Estimates for ideal, clean interfaces

## BP(110)/Xe(100)
estimated r²SCAN+rVV10 results
interfacial work of separation: 0.16 J m-2

## SmSI(0001)/Pd3P2S8(0001)
estimated r²SCAN+rVV10 results
interfacial work of separation: 0.08 J m-2

## Tc(0001)/Cu15Si4(110)
estimated r²SCAN+rVV10 results
interfacial work of separation: 3.83 J m-2

## NdSe2(100)/LaN(100)
estimated r²SCAN+rVV10 results
interfacial work of separation: 0.8 J m-2

## ZnWO4(010)/BaTiF6(01-12)
estimated r²SCAN+rVV10 results
interfacial work of separation: 0.63 J m-2

## ZrSi2(010)/In(110)
estimated r²SCAN+rVV10 results
interfacial work of separation: 1.95 J m-2

## Pnnm RuSb2(110) on Pm-3m KMgF3(110)
estimated r²SCAN+rVV10 results
interfacial work of separation: 0.36 J m-2

## Zr5Si3(0001)/InP(111)B
estimated r²SCAN+rVV10 results
remark: this method failed a lab check: work of separation
interfacial work of separation: 3.02 J m-2

## R-3 BaSnF6(01-12) on I-42d SiO2(100)
estimated r²SCAN+rVV10 results
interfacial work of separation: 2.16 J m-2

## Al(100)/LaRu2(100)
estimated r²SCAN+rVV10 results
interfacial work of separation: 3.59 J m-2

## Mg(0001)/Y2C3(110)
estimated r²SCAN+rVV10 results
interfacial work of separation: 1.45 J m-2

## Pt(111) on Ni2Si(101) (Co2Si structure)
estimated r²SCAN+rVV10 results
remark: this method has passed no lab check, and failed one on pairs that react
interfacial work of separation: 4.2 J m-2

## YIr2(111)/Ge(111)
estimated r²SCAN+rVV10 results
remark: this method failed a lab check: work of separation
interfacial work of separation: 2.93 J m-2

## Cmcm Fe3Al2Si4(010) on Fm-3m YP(100)
estimated r²SCAN+rVV10 results
interfacial work of separation: 1.37 J m-2

## LaCd(110)/Ag(111)
estimated r²SCAN+rVV10 results
interfacial work of separation: 1.96 J m-2

## hexagonal Co(0001)/AlB2(10-12)
estimated r²SCAN+rVV10 results
interfacial work of separation: 3.84 J m-2